Machine-learning estimates, not calculations

Within surrogate r2SCAN+rVV10, face-centered cubic Pd (110) on top of orthorhombic RuB2 (110) is found to have a work of separation of 4.1 J/m².

Within surrogate r2SCAN+rVV10, tetragonal WB (112) on top of body-centered cubic Na (100) is found to have a work of separation of 1.36 J/m².

Within surrogate r2SCAN+rVV10, cubic PrH2 (110) on top of tetragonal Nb3B2 (110) is found to have a work of separation of 2.45 J/m².

Within surrogate r2SCAN+rVV10, rutile-type RuO2 (100) on top of monoclinic TaTe2 (20-1) is found to have a work of separation of 0.36 J/m².

cubic Laves phase NdMg2 (100) on top of CsCl-type TiTc (100) was studied in surrogate r2SCAN+rVV10, where its work of separation equals 3.59 J/m².

Within surrogate r2SCAN+rVV10, tetragonal Co2B (110) on top of FeB-type TiB (001) is found to have a work of separation of 4.5 J/m².

Within surrogate r2SCAN+rVV10, cubic Ba3SnO (100) on top of monoclinic CoGe (001) is found to have a work of separation of 2.14 J/m².

cubic Laves phase YRh2 (111) on top of tetragonal NbAs (001) was studied in surrogate r2SCAN+rVV10, where its work of separation equals 3.4 J/m².